Machine-learning estimates, not calculations

Calculations on the Sc_Si-V_Si pair carrying total charge +1 in 3C-SiC with ML-predicted HSE06 yield a kinetic barrier to long-range diffusion of 6.49 eV.
With ML-predicted r2SCAN, we obtain for the Fe interstitial in the +3 charge state in GaN (P63mc) (wurtzite) a long-range migration barrier of 1.51 eV.
Calculations on interstitial vanadium diffusion in tetragonal zirconium oxide (P42/nmc) (tetragonal, q=+2) with ML-predicted HSE06 yield a migration barrier of 2.43 eV.
Calculations on substitutional Hf on the Ga sublattice diffusing with a Ga vacancy, q = -2 in GaP (F-43m) (zinc-blende) with surrogate r2SCAN yield an energy barrier for diffusion (excluding formation) of 2.11 eV.